Properties predicted by machine learning for known or invented materials.

[ML-r²SCAN] GaCa₄N₃ (P6₃/mmc, no. 194): colour CIELAB (L*) = 53.6
[ML-r2SCAN+U+rVV10] C₄H₄Pb₃O₁₀N₂ (P1̄, no. 2): density = 5.10 g/cm³
[ML-r2SCAN+U shifted to the HSE06 gap] Na₂MnCl₄ (C2/c, no. 15): refractive index at 589 nm = 1.70
[ML-r²SCAN] MgMo₂Pd₉ (P4/mmm, no. 123): colour CIELAB (L*) = 84.5